Rough figures, taken from calculations and perturbed at random.

The entry for an InOBr/PtO2 heterobilayer records the approximate r2SCAN+rVV10 with HSE06 band edges electron barrier from PtO2 into InOBr as 0.2 eV.
Result for Hg in Co at 400 K, approximate r2SCAN meta-GGA level, segregation energy at the most favorable site: about -1.5 eV.
Approximate r2SCAN+rVV10 with HSE06 band edges electron barrier from SnS into HfSe2 for a HfSe2/SnS heterobilayer: about -1.61 eV.
Q: What is the approximate HSE06 hybrid DFT complex binding energy (neutral defects, > 0 is attractive) for Al on Ga's site next to interstitial F in InGaZnO4 (P2/m, an ordered alloy) (remark: Al_Ga–F_i can rearrange into a lower defect; F_i can rearrange into a lower defect)? A: about 0.67 eV.
If approximate r2SCAN meta-GGA is used for interfacial Li_i in Si0.75Ge0.25/Si(001) (1.69 x 10^14 cm^-2) (remark: the alloy is an ordered stand-in), the resulting dopant energy difference (Si0.75Ge0.25 interior minus Si interior) is about 0.00 eV.
The short answer is that the approximate HSE06 hybrid DFT (2-/4-) defect level below the bottom of the conduction band for C replacing Si next to C replacing Si in β-N4Si3 (No. 176) (remark: C_Si–C_Si(-4) may not be converged) is 0.84 eV.
Our approximate dielectric-dependent hybrid+SOC estimate of the electron barrier from SrHfO3 into KTa0.5Nb0.5O3 for SrHfO3/KTa0.5Nb0.5O3 on KTa0.5Nb0.5O3(001) (remark: this method failed a lab check: barrier for electrons) is about -2.5 eV.
Based on approximate r2SCAN meta-GGA, the ΔE_m for 3D migration for interstitial Al diffusion in rock-salt MgO (q=+3) is estimated at about 1.14 eV.
According to approximate r2SCAN meta-GGA, the highest transition state energy for dopant hopping for Ti migration by the vacancy mechanism in ZnTe (F-43m, zinc-blende, on Zn's site, paired with a vacancy of Zn, charge 0) equals about 1.3 eV.
In approximate HSE06 hybrid DFT, the ΔE_m for 3D migration associated with C migration by the interstitial mechanism in LiTaO3 (R3c, rhombohedral, charge +4) (remark: In r2SCAN a form with the displaced host atom further from the guest, or the host further rearranged, lies up to 0.2 eV below the lowest compact form) is 1.8 eV.
Entry for B_Ga or B_In at the In0.25Ga0.75As/GaAs(001) interface (1.56 x 10^14 cm^-2): approximate r2SCAN meta-GGA E(In site, 2nd In0.25Ga0.75As atomic layer) − E(main interface site) = 0.06 eV.
Our approximate r2SCAN meta-GGA estimate of the intergranular segregation free energy for the Cu host with Cl solute at T = 650 K is about -1.20 eV.
Estimated metastable (2-/3-) defect level below the bottom of the conduction band for C replacing O next to the F interstitial in baddeleyite (O2Zr) (remark: C_O–F_i can rearrange into a lower defect) (approximate HSE06 hybrid DFT): about 2.7 eV.
Property: work of separation W_sep; system: HfO2(100) (polar orthorhombic hafnia structure) covered by CuZn(110) (remark: this method failed a lab check: a work of adhesion's change between two substrates); approximate r2SCAN+rVV10 value: 0.99 J m-2.
Within the approximate r2SCAN meta-GGA approximation, the segregation energy relative to bulk germanium for S in place of Ge or Si at the interface of Ge on Si0.25Ge0.75(001) (0.79×10¹⁴ per cm²) (remark: the alloy is an ordered stand-in) takes the value about 0.0 eV.
As for Ga for Si in plane 3 (site 4, with 4 Si as neighbours) at a contact of amorphous Co0.50Si0.50 on Si, sample 3, the energy change on segregation from the bulk with approximate r2SCAN (VASP, unrelaxed) comes out at -0.2 eV.
For Ba replacing Hf next to N replacing O in monoclinic HfO2 (remark: Ba_Hf–N_O(0) has rearranged away from the named sites; the host may rearrange around Ba_Hf–N_O(0)), we find the approximate HSE06 hybrid DFT metastable (0/-) defect level below the bottom of the conduction band to be 3.94 eV.
As for interstitial K diffusion in polar orthorhombic HfO2 (q=+1), the migration barrier along [1 0 0] with approximate HSE06 hybrid DFT comes out at about 1.2 eV.
